1. Nd3Fe6Ir2 in Im-3m, neutral Fe vacancy, Fe-rich: ML-DFT (r2SCAN) ΔE$_{f}$ 1.07 eV
2. Sc$_{8}$Rh$_{7}$Te$_{2}$ in P4mm, neutral vacant Rh site, Rh-rich: ML-DFT (r2SCAN) ΔE$_{f}$ 1.36 eV
3. Mo$_{2}$OSe$_{3}$ in Immm, neutral vacant Se site, Se-rich: ML-r2SCAN+rVV10 ΔE$_{f}$ 2.72 eV
4. CRu in F$\bar{4}$3m, neutral vacant Ru site, Ru-rich: ML-DFT (r2SCAN) ΔE$_{f}$ 2.96 eV